Machine-learning estimates, not calculations

| Formula | Space group | Case | Method | Remark | Result |
|---|---|---|---|---|---|
| α-Al2O3 | - | H-Be pair (H_i–Be_Al) | surrogate HSE06 hybrid DFT | shallow levels aren't counted | (0/2-) defect level above the top of the valence band 6.25 eV |
| 3C-SiC | F-43m | Be on Si's site next to interstitial F | ML-HSE06 hybrid DFT | shallow levels aren't counted | acceptor ionization energy (0/-) 1.4 eV |
| BN | F-43m, no. 216 | In-C pair (In_B–C_B) | ML-HSE06 hybrid DFT | shallow levels aren't counted | (+/-) defect level above the top of the valence band 4.83 eV |
| MgO | - | Cr-Fe pair (Cr_i–Fe_Mg) | ML-estimated HSE06 hybrid DFT | shallow levels aren't counted | (4+/3+) defect level above the top of the valence band 1.26 eV |
| CuAu-type In0.5Ga0.5As | - | Ta-Ga pair (Ta_Ga–Ga_As), an ordered alloy | ML-predicted HSE06 hybrid DFT | shallow levels aren't counted | (+/0) defect level above the top of the valence band 0.02 eV |
| GaN | - | N-K pair (N_i–K_i) | ML-predicted HSE06 hybrid DFT | shallow levels aren't counted | (2+/+) defect level above the top of the valence band 1.16 eV |
| bromellite (BeO) | - | W-Ca pair (W_Be–Ca_Be) | ML-predicted HSE06 hybrid DFT | shallow levels aren't counted | acceptor ionization energy (0/-) 7.69 eV |
| InGaZnO4 | P2/m, no. 10 | Na-La pair (Na_In–La_In), an ordered alloy | ML-estimated HSE06 hybrid DFT | shallow levels aren't counted | (+/0) defect level above the top of the valence band 0.23 eV |
| alpha-quartz SiO2 | P3_221, no. 154 | Cu-P pair (Cu_i–P_Si) | ML-predicted HSE06 hybrid DFT | shallow levels aren't counted | (3+/2+) defect level above the top of the valence band 0.64 eV |
| HfSiO4 | I41/amd | Mo on Si's site next to Ti on Si's site | ML-HSE06 hybrid DFT | shallow levels aren't counted | (3-/4-) defect level above the top of the valence band 7.19 eV |
| m-ZrO2 | - | N-Ba pair (N_O–Ba_Zr) | ML-estimated HSE06 hybrid DFT | shallow levels aren't counted | (5+/3+) defect level above the top of the valence band 0.63 eV |
| zircon-type ZrSiO4 | - | Ta-Mo pair (Ta_Zr–Mo_Zr) | ML-HSE06 hybrid DFT | shallow levels aren't counted | (+/0) defect level above the top of the valence band 4.78 eV |